# Learned estimates of DFT results for materials that may not exist (not first-principles results)

SZr7C8 [Cmmm, no. 65], neutral carbon vacancy (V_C), C-rich; ML-r2SCAN meta-GGA; E_form 0.03 eV